According to ML-HSE06 + spin-orbit coupling, InAlP (31.25% In)/InAlAs (6.25% In) grown on InP(001) (remark: this method failed a lab check) has a conduction band offset (second layer relative to the first layer) of 0.17 eV. According to ML-HSE06 + spin-orbit coupling, MgZnO (31.25% Mg)/GaN grown on CdO(10−10) (remark: this method failed a lab check) has a conduction band offset (second layer relative to the first layer) of -0.20 eV. At the ML-HSE06 + spin-orbit coupling level, InP/MgSSe (18.75% Se) grown on GaAs(110) (remark: this method failed a lab check) shows a conduction band offset (second layer relative to the first layer) of 0.72 eV. At the ML-HSE06 + spin-orbit coupling level, In0.375Al0.4375Ga0.1875As0.3125Sb0.6875/In0.0625Al0.1875Ga0.75Sb on GaSb(110) (remark: this method failed a lab check) shows a conduction band offset (second layer relative to the first layer) of 0.14 eV. According to ML-HSE06 + spin-orbit coupling, AlGaAs (31.25% Al)/Hg0.375Zn0.625S0.5Se0.5 grown on Ge(110) (remark: this method failed a lab check) has a conduction band offset (second layer relative to the first layer) of -0.90 eV. According to ML-HSE06 + spin-orbit coupling, InGaP (31.25% In)/AlAs grown on InP(001) (remark: this method failed a lab check) has a conduction band offset (second layer relative to the first layer) of 0.09 eV. According to ML-HSE06 + spin-orbit coupling, AlAs0.25P0.75/In0.1875Al0.8125P on GaAs0.8125P0.1875(001) (remark: this method failed a lab check) has a conduction band offset (second layer relative to the first layer) of 0.08 eV. At the ML-HSE06 + spin-orbit coupling level, Al0.375Ga0.625Sb/Al0.5625Ga0.4375As0.125Sb0.875 on In0.125Ga0.875Sb(001) (remark: this method failed a lab check) shows a conduction band offset (second layer relative to the first layer) of 0.06 eV. According to ML-HSE06 + spin-orbit coupling, In0.5Al0.5As0.3125P0.6875/AlAsP (75% P) grown on InP(001) (remark: this method failed a lab check) has a conduction band offset (second layer relative to the first layer) of -0.39 eV. According to ML-HSE06 + spin-orbit coupling, InGaAs (37.5% In)/CdSSe (43.75% Se) grown on ZnTe(001) (remark: this method failed a lab check) has a conduction band offset (second layer relative to the first layer) of 0.22 eV. According to ML-HSE06 + spin-orbit coupling, In0.1875Al0.125Ga0.6875As/In0.1875Al0.8125As0.875Sb0.125 on InP(001) (remark: this method failed a lab check) has a conduction band offset (second layer relative to the first layer) of 0.60 eV. At the ML-HSE06 + spin-orbit coupling level, AlGaAs (81.25% Al)/InAlP (18.75% In) grown on GaAs(001) (remark: this method failed a lab check) shows a conduction band offset (second layer relative to the first layer) of -0.36 eV. According to ML-HSE06 + spin-orbit coupling, InAs0.75P0.25/In0.75Al0.0625Ga0.1875As on InAs0.375P0.625(001) (remark: this method failed a lab check) has a conduction band offset (second layer relative to the first layer) of -0.01 eV. At the ML-HSE06 + spin-orbit coupling level, In0.6875Al0.3125As0.25P0.75/GaSb on Al0.1875Ga0.8125Sb(001) (remark: this method failed a lab check) shows a conduction band offset (second layer relative to the first layer) of 0.26 eV. At the ML-HSE06 + spin-orbit coupling level, GaAsSb (50% Sb)/GaAs grown on Al0.625Ga0.375As(001) (remark: this method failed a lab check) shows a conduction band offset (second layer relative to the first layer) of -0.20 eV. According to ML-HSE06 + spin-orbit coupling, GaAs/In0.5Ga0.5As0.125P0.875 grown on GaP(110) (remark: this method failed a lab check) has a conduction band offset (second layer relative to the first layer) of -0.10 eV.